Calculated results with some random noise added

| compound | space group | case | functional | remark | result |
|---|---|---|---|---|---|
| BN | F-43m | Be on B's site next to a vacancy of B | approximate HSE | Be_B–v_B(-3) may not be converged; Be_B–v_B(-4) may not be converged; Be_B–v_B can rearrange into a lower defect | transition level above valence band (-3/-4) 4.88 eV |
| zinc-blende AlAs | F-43m | O on As's site next to a vacancy of As | approximate HSE | the host may rearrange around O_As–v_As(0); the host may rearrange around O_As–v_As(-1); O_As–v_As can rearrange into a lower defect | transition level above valence band (0/-1) 1.4 eV |
| alpha-quartz SiO2 | P3221 | (Al_Si–Ge_Si) defect complex | approximate HSE | - | transition level above valence band (0/-1) 1.36 eV |
| wurtzite GaN | - | (As_N–Ca_Ga) defect complex | approximate HSE | As_N–Ca_Ga can rearrange into a lower defect | transition level above valence band (+2/+1) 0.62 eV |
| diamond cubic Si | Fd-3m | As on Si's site next to S on Si's site | approximate HSE | - | transition level above valence band (+1/0) 1.28 eV |
| CuAu-type In0.5Ga0.5As | - | (Te_As–H_i) defect complex, an ordered alloy | approximate HSE | the host may rearrange around Te_As–H_i(0) | transition level above valence band (+2/0) -0.25 eV |
| ZnGaInO4 | P2/m | (Sn_Ga–Vac_In) defect complex, an ordered alloy | approximate HSE | Sn_Ga–v_In(-1) can rearrange into a lower defect; Sn_Ga–v_In(-2) can rearrange into a lower defect; Sn_Ga–v_In can rearrange into a lower defect | transition level above valence band (-1/-2) 1.21 eV |
| periclase (MgO) | - | (N_O–Ti_Mg) defect complex | approximate HSE | - | transition level above valence band (+1/0) 4.09 eV |